The following values are all machine-learning estimates of the named functional's results, rather than calculations or measurements. Some random noise has been added.

For As on S's site next to Ru on Zn's site in zinc-blende ZnS (F-43m), we find the ML-predicted HSE06 binding energy (positive if they attract) (between neutral defects) to be 3.68 eV.
For Cd on Ga's site next to Sc on Ga's site in zinc-blende GaAs (F-43m), we find the ML-predicted HSE06 binding energy (positive if they attract) (between neutral defects) to be 0.89 eV.
Within ML-predicted r2SCAN, the segregation energy (best interface site versus semiconductor bulk, negative values favour pile-up) for substitutional Ga placed at the titanium monoboride (relaxed from COD 9008946)-on-silicon (110) interface (remark: an idealized interface) comes to -1.0 eV.
For reference, the ML-predicted HSE06 binding energy (positive if they attract) (between neutral defects) for a vacancy of S next to interstitial C in 2H-WS2 (P63/mmc) is about 2.7 eV.
Going by ML-predicted r2SCAN, the interface segregation energy (referenced to the dopant inside the semiconductor, negative if the best interface site attracts it) for a single Be atom replacing Si at the plane of contact between diplatinum silicide (ThH2 type) and silicon (111) (remark: an idealized interface) should be -0.3 eV.
ML-predicted HSE06 puts the pair binding energy for neutral pair from neutral constituents (> 0 is attractive) for the S$_{\mathrm{i}}$–W$_{\mathrm{i}}$ complex in diamond cubic silicon (Fd$\bar{3}$m) at 0.4 eV.
System: Pt3Sn (111) on V-ended vanadium diboride (0001) with 3.0e14 N atoms per square centimetre between them (remark: this method has passed no lab check, and failed one on pairs that react); functional: ML-predicted r²SCAN+rVV10; relaxed film-substrate work of separation: 3.26 J/m².
At the ML-predicted HSE06 level, the binding energy of the complex (energy released on pairing) for neutral pair from neutral constituents for the (In_{Zr}–Ta_{i}) defect complex in monoclinic HfZrO4 (HZO) (Pc, ordered alloy structure) is about 4.8 eV.
We consider C occupying one Si site placed at the erbium-on-silicon (111) interface (remark: an idealized interface), for which the ML-predicted r2SCAN dopant segregation energy is -0.25 eV.
Method: ML-predicted r2SCAN; property: dopant segregation energy (positive if the dopant prefers the semiconductor interior to every interface site); structure: a single Ti interstitial at the interface of silicon (001) with an overlayer of a-Zr0.9Al0.1O1.95 (remark: an idealized interface; a learned potential made the glass); value: -0.4 eV.
The ML-predicted HSE06 data give the binding energy (positive if they attract) (between neutral defects) for the Mn–Ba complex (Mn_In–Ba_In) in cubic In₂O₃ as 1.1 eV.
The value we adopt for the ML-predicted HSE06 binding energy (positive if they attract) (between neutral defects) of a complex of a Sc-on-Ge substitution and a F-on-Ge substitution in zinc blende GeSi (F-43m, cubic, ordered mixed crystal) is 2.8 eV.
For reference, the ML-predicted r2SCAN separation energy per unit area (after relaxation, impurity kept on the side that minimizes the energy) for an interface holding an amount of H equivalent to 1.60 ML between sodium (110) and barium oxide (001) (remark: not checked against measurements) is about 0.9 J/m².
The ML-predicted r²SCAN+rVV10 impurity-modified work of separation for chromium (110)/niobium monoxide (110) with H at a dose of 1.3e15 cm^-2 between film and substrate (remark: this method has passed no lab check, and failed one on pairs that react) is 2.4 J/m².
